Output of a DFT surrogate for real and hypothetical materials (not simulated directly).

Q: What does ML-r²SCAN+rVV10 with HSE06 band edges give for Im-3m K(100) on P-3m1 BaMg2Sb2(0001) (remark: this method failed a lab check)?
A: The electron barrier is 0.1 eV.

Task: estimate the ML-r²SCAN+rVV10 with HSE06 band edges result for Ti2O3(01-12) on rhombohedral MoS2(0001), lattice match 2 (remark: this method failed a lab check).
Answer: electron barrier 0.2 eV

Q: What does ML-r²SCAN+rVV10 with HSE06 band edges give for YNi2(110) on Ba4Sb2O(001) (remark: this method failed a lab check)?
A: The electron barrier is 0.1 eV.

Q: What does ML-r²SCAN+rVV10 with HSE06 band edges give for Fm-3m Au(111) on P-3m1 CaMg2As2(0001), fit 3 (remark: this method failed a lab check)?
A: The electron barrier is 1.3 eV.

Task: estimate the ML-r²SCAN+rVV10 with HSE06 band edges result for Pt(111) on Mg2NF(001) (remark: this method failed a lab check).
Answer: electron barrier 2.1 eV

Q: What does ML-r²SCAN+rVV10 with HSE06 band edges give for P42/n Hf3Ge(100) on R-3c MgCO3(10-14) (remark: this method failed a lab check)?
A: The electron barrier is 1.7 eV.

Q: What does ML-r²SCAN+rVV10 with HSE06 band edges give for HoHg(100) on As2O5(100) (remark: this method failed a lab check; 4f levels left out)?
A: The electron barrier is 0.0 eV.

Task: estimate the ML-r²SCAN+rVV10 with HSE06 band edges result for Zr3Al3C5(0001) on BaCu2Se2(001) (remark: this method failed a lab check).
Answer: electron barrier 0.9 eV

Task: estimate the ML-r²SCAN+rVV10 with HSE06 band edges result for 1T'-MoTe2(001) on BaSnO3(100) (remark: this method failed a lab check).
Answer: electron barrier 0.9 eV

Q: What does ML-r²SCAN+rVV10 with HSE06 band edges give for C2/m TaAs2(100) on Cm InGa3N4(010) [wurtzite (11-20)] (remark: this method failed a lab check)?
A: The electron barrier is 0.3 eV.

Q: What does ML-r²SCAN+rVV10 with HSE06 band edges give for In(101) on Ca3PN(110) (remark: this method failed a lab check)?
A: The electron barrier is 1.1 eV.

Task: estimate the ML-r²SCAN+rVV10 with HSE06 band edges result for VN(100) on CsPbCl3(110) (remark: this method failed a lab check).
Answer: electron barrier -0.1 eV

Q: What does ML-r²SCAN+rVV10 with HSE06 band edges give for P63/mmc Co(10-11) on R-3m Ca2PI(10-14), fit 4 (remark: this method failed a lab check)?
A: The electron barrier is 0.6 eV.

Task: estimate the ML-r²SCAN+rVV10 with HSE06 band edges result for FePt(001) on SiO2(001) (P41212) (remark: this method failed a lab check).
Answer: electron barrier 3.2 eV

Task: estimate the ML-r²SCAN+rVV10 with HSE06 band edges result for ZrAl3(001) on Sb2Te3(0001) (remark: this method failed a lab check).
Answer: electron barrier -0.2 eV

Q: What does ML-r²SCAN+rVV10 with HSE06 band edges give for bcc W(111) on ZnTe(110) (remark: this method failed a lab check)?
A: The electron barrier is 0.9 eV.